Rough figures, taken from calculations and perturbed at random.

Approximate r²SCAN (VASP, relaxed, k points: 3) puts the shift of the electron barrier for S in a void of the film (site 1, with 1 Ti, 3 Ge and 3 Si as neighbours) at a contact of amorphous Ti0.50(Si,Ge)0.50 on Si0.5Ge0.5, wide sample 3 at about 0.01 eV.
According to approximate r²SCAN, the activation energy of diffusion for the Au–vacancy pair moving on the W sublattice in bcc tungsten equals about 5.08 eV.
We report the approximate HSE06 transition level below conduction band (+2/+1) for the F–Mg complex (F_O–Mg_Hf) in polar orthorhombic hafnium oxide (#29) (remark: the host may rearrange around F_O–Mg_Hf(+2); a lower state of F_O–Mg_Hf(+2) may be missing; the host may rearrange around F_O–Mg_Hf(+1)) as about 5.70 eV.
The approximate r²SCAN number for the binding energy (positive if they attract) (N_O(+3) + Sr_Hf(0) → N_O–Sr_Hf(+3)) of the N–Sr complex (N_O–Sr_Hf) in monoclinic hafnium oxide (remark: the host may rearrange around N_O(+3); the host may rearrange around Sr_Hf(0)) is about 3.01 eV.
Within approximate HSE06, the transition level above valence band (0/-2) for the Al–Y complex (Al_Hf–Y_Hf) in monoclinic hafnium oxide (#14) (remark: the host may rearrange around Al_Hf–Y_Hf(0)) comes to 1.8 eV.
Note on AlP(100)/SrTe(100): work of separation with approximate r²SCAN+rVV10 is 0.86 J/m².
With exchange and correlation described by approximate HSE06 + spin-orbit coupling, the electron barrier from the first layer into the second for the InAs/InxAl1−xAs (x = 0.4375) heterojunction on a (001) InP substrate is 0.5 eV.
When the C–O complex (C_S–O_S) in 2H-molybdenum disulfide (remark: C_S–O_S(-1) has its parts in two layers; at or just beyond a band edge in HSE06) is treated with approximate r²SCAN, the transition level above valence band (-1/-2) is 1.19 eV.
Q: What is the approximate r²SCAN+rVV10 with HSE06 band edges hole barrier from the lower sheet into the upper for the CdCl2/SnSe2 vdW heterojunction (remark: this method failed a lab check: barrier for holes)? A: 2.1 eV.
Within the approximate HSE06 approximation, the binding energy (positive if they attract) (between neutral defects) for the Sn–Sn complex (Sn_Ga–Sn_In) in IGZO (#10, chemically ordered alloy) takes the value about -0.48 eV.
The binding energy (positive if they attract) (between neutral defects) obtained with approximate HSE06 for the Cl–O complex (Cl_Se–O_Se) in 2H-tungsten diselenide is about 0.28 eV.
